{"formula": "Pnnm PtGe2(101) on Pbcn MgTe2O5(110), fit 2", "xc": "ML-r2SCAN+rVV10", "remark": "this method failed a lab check", "W_sep [J/m2]": 0.75}